Crystal; Symmetry; Method; Universal anisotropy index
Zr2ScFeC4; P21/c; ML-DFT-r2SCAN; 0.19